# Neural-network predictions

ML-DFT (r2SCAN) run on Ti12Si3Sn in I4/m finished: Poisson's ratio (μ) = 0.287
ML-DFT (r2SCAN) run on Hf4Ga3Sn in Pmm2 finished: Poisson's ratio (μ) = 0.274
ML-DFT (r2SCAN) run on RbAg3S2 in P-3m1 finished: Poisson's ratio (μ) = 0.326
ML-DFT (r2SCAN) run on Ta2VCo2 in Immm finished: Poisson's ratio (μ) = 0.333
ML-r2SCAN+rVV10 run on Sr2CuP2 in C2/m finished: Poisson's ratio (μ) = 0.229
ML-DFT (r2SCAN) run on Dy4Mg3In in P4/mmm finished: Poisson's ratio (μ) = 0.263
ML-DFT (r2SCAN) run on Bi4CdTe7 in P-3m1 finished: Poisson's ratio (μ) = 0.259
ML-DFT (r2SCAN) run on TeIr3Ge4 in P-4m2 finished: Poisson's ratio (μ) = 0.306
ML-DFT (r2SCAN) run on NbPt4Cu3 in I4/mmm finished: Poisson's ratio (μ) = 0.340
ML-DFT (r2SCAN) run on NaAlMo2O8 in C2/c finished: Poisson's ratio (μ) = 0.258
ML-DFT (r2SCAN) run on LiIr4Se8 in C2/m finished: Poisson's ratio (μ) = 0.285
ML-r2SCAN+U+rVV10 run on MnReTcO8 in P21 finished: Poisson's ratio (μ) = 0.214
ML-DFT (r2SCAN) run on Sb3PS10 in P6_3mc finished: Poisson's ratio (μ) = 0.278
ML-DFT (r2SCAN) run on Ba2PdGe in P2_1/m finished: Poisson's ratio (μ) = 0.333
ML-DFT (r2SCAN) run on BaNiCuAl2 in I-4m2 finished: Poisson's ratio (μ) = 0.331
ML-DFT (r2SCAN) run on Al4Zn8CoRu3 in P-6m2 finished: Poisson's ratio (μ) = 0.323
ML-DFT (r2SCAN) run on Y3Zn2In2 in C2/m finished: Poisson's ratio (μ) = 0.266
ML-DFT (r2SCAN) run on Ba4Hf3ScGa2O2 in I4_1/amd finished: Poisson's ratio (μ) = 0.252
ML-DFT (r2SCAN) run on Sc8SeSb3S3 in R-3m finished: Poisson's ratio (μ) = 0.251
ML-DFT (r2SCAN) run on Ta2Co2AlSb in I-42d finished: Poisson's ratio (μ) = 0.264
ML-DFT (r2SCAN) run on Th3ZnSr2In3 in P-6m2 finished: Poisson's ratio (μ) = 0.266
ML-DFT (r2SCAN) run on LaTi2Ir2 in I4/mmm finished: Poisson's ratio (μ) = 0.402
ML-DFT (r2SCAN) run on antiperovskite Cr3SnN finished: Poisson's ratio (μ) = 0.238
ML-DFT (r2SCAN) run on Sr4Ni in Pm-3m finished: Poisson's ratio (μ) = 0.258